Crystal	Symmetry	Method	Refractive index at 589 nm
Cs3SnSe3	P21/c	ML-r2SCAN+rVV10 shifted to the HSE06 gap	2.35
C13H16N2O4	P-1, No. 2	ML-r2SCAN+rVV10 shifted to the HSE06 gap	1.80
Cu16B15PS32	P-4, No. 81	ML-r2SCAN+rVV10 shifted to the HSE06 gap	2.85
Ca2NiV3(MoO4)6	Aem2, No. 39	ML-r2SCAN+U shifted to the HSE06 gap	2.38
Sr2NbN3	Cmc2_1, No. 36	ML-r2SCAN shifted to the HSE06 gap	2.39
Cu2PdF6	P-31m	ML-r2SCAN shifted to the HSE06 gap	2.04
CuNiVO4	Cmcm, No. 63	ML-r2SCAN+U shifted to the HSE06 gap	2.97
RbSr3CaZnP2Br5	Cm, No. 8	ML-r2SCAN+rVV10 shifted to the HSE06 gap	2.24
La6Sc2CuGe3O19	P1, No. 1	ML-r2SCAN shifted to the HSE06 gap	1.97
RbCuH2F8	C2/m	ML-r2SCAN shifted to the HSE06 gap	1.85
TbYCdAsS2	Pmmm, No. 47	ML-r2SCAN+rVV10 shifted to the HSE06 gap	3.09
Ag3Sr2MoO6	C2/m, No. 12	ML-r2SCAN+U shifted to the HSE06 gap	2.40
Ba2SrSc3Re3N12	P1	ML-r2SCAN shifted to the HSE06 gap	2.66
C4H6Ge3AgO6	P2_1/c, No. 14	ML-r2SCAN+rVV10 shifted to the HSE06 gap	1.79
C14H11LaN2O11	P-1, No. 2	ML-r2SCAN+rVV10 shifted to the HSE06 gap	1.84
BaAl2O3(OH)2	P2/c, No. 13	ML-r2SCAN shifted to the HSE06 gap	1.67
Ca2SbBr	C2/c, No. 15	ML-r2SCAN+rVV10 shifted to the HSE06 gap	3.03
C10H7FN2O2	P21	ML-r2SCAN+rVV10 shifted to the HSE06 gap	1.87
Fr2AgInBr6	Fm-3m	ML-r2SCAN+rVV10 shifted to the HSE06 gap	2.14
magnesium manganite	I4_1/amd, No. 141	ML-r2SCAN+U shifted to the HSE06 gap	2.09
Rb2ZrBr5F	I4mm, No. 107	ML-r2SCAN+rVV10 shifted to the HSE06 gap	1.87
Sr2YGaS5	Cmc2_1, No. 36	ML-r2SCAN shifted to the HSE06 gap	2.38
Ba5P4Pd2Pt3	P2_12_12_1, No. 19	ML-r2SCAN+rVV10 shifted to the HSE06 gap	3.57
Sr2TeAs2	P2_1/c, No. 14	ML-r2SCAN+rVV10 shifted to the HSE06 gap	3.69